Machine-learning estimates, not calculations

Q: What does ML-predicted r²SCAN+rVV10 give for NaCl-type lutetium nitride (100) grown on cubic copper(I) bromide (110)?
A: The work of separation is 0.9 J m-2.

Task: estimate the ML-predicted r²SCAN+rVV10 result for cerium(111)/SrVO3(110) (remark: this method has passed no lab check, and failed one on pairs that react).
Answer: work of separation 2.7 J m-2

Q: What does ML-predicted r²SCAN+rVV10 give for rhombohedral ferric oxide (10-11) grown on tetragonal Sr4As2O(001)?
A: The work of separation is 1.7 J m-2.

Q: What does ML-predicted r²SCAN+rVV10 give for zirconium(0001)/tetragonal zirconia-type hafnium oxide (101) (remark: this method failed a lab check: a work of adhesion's change between two substrates)?
A: The work of separation is 2.1 J m-2.

Q: What does ML-predicted r²SCAN+rVV10 give for rhombohedral KPrTe2(0001) grown on rhombohedral strontium nitride iodide (10-14)?
A: The work of separation is 0.4 J m-2.

Q: What does ML-predicted r²SCAN+rVV10 give for copper(111)/Mo-terminated trimolybdenum silicide (110) (remark: this method has passed no lab check, and failed one on pairs that react)?
A: The work of separation is 4.1 J m-2.

Q: What does ML-predicted r²SCAN+rVV10 give for Pmc21 ScAlN2(010) [wurtzite (10-10)] on R-3c TeO3(0001)?
A: The work of separation is 3.3 J m-2.

Q: What does ML-predicted r²SCAN+rVV10 give for orthorhombic LaOS(201) grown on cubic calcium selenide (100)?
A: The work of separation is 0.7 J m-2.

Task: estimate the ML-predicted r²SCAN+rVV10 result for Fm-3m YB12(100) on P-3m1 Ta2C(0001).
Answer: work of separation 5.3 J m-2

Q: What does ML-predicted r²SCAN+rVV10 give for body-centered cubic sodium(110) grown on orthorhombic thallium fluoride (100) (remark: this method failed a lab check: work of separation)?
A: The work of separation is 0.3 J m-2.

Q: What does ML-predicted r²SCAN+rVV10 give for cubic SrHg(110) grown on cubic zirconium carbide (100)?
A: The work of separation is 1.5 J m-2.

Q: What does ML-predicted r²SCAN+rVV10 give for P21 HfZrO4(001) [ferroelectric hafnia (100)] on Fm-3m SnTe(100)?
A: The work of separation is 0.5 J m-2.

Task: estimate the ML-predicted r²SCAN+rVV10 result for tetragonal molybdenum dioxide (101) grown on β-TeO3(0001) (remark: this method failed a lab check: work of separation).
Answer: work of separation 3.7 J m-2

Task: estimate the ML-predicted r²SCAN+rVV10 result for Fm-3m HfB12(110) on I41md TaP(103).
Answer: work of separation 3.1 J m-2

Task: estimate the ML-predicted r²SCAN+rVV10 result for hexagonal zinc(0001) grown on orthorhombic ruthenium diantimonide (101) (remark: this method failed a lab check: work of separation).
Answer: work of separation 1.4 J m-2

Q: What does ML-predicted r²SCAN+rVV10 give for cubic titanium nitride (100) grown on orthorhombic cobalt monoboride (001)?
A: The work of separation is 2.7 J m-2.